# Predictions of a model fitted to DFT for real and hypothetical materials (not first-principles results)

orthorhombic Mg3TaO5 (magnesium tantalum oxide) in Pmma / ML-r2SCANh / formation enthalpy: -2.94 eV/atom
tetragonal PH6Se12F7 in P42mc / ML-r2SCAN+rVV10 / effective mass of a hole (m*h): 1.92 m₀
AgPd3S4 in Pm-3n, (211) surface / ML-RPBE / *CO adsorption energy ΔE from RPBE: -0.89 eV
monoclinic Rb2Hg2S3 (rubidium mercury sulfide) in C2/m, neutral S-site vacancy, S-rich regime / ML-r2SCAN+rVV10 / energy of formation: 1.32 eV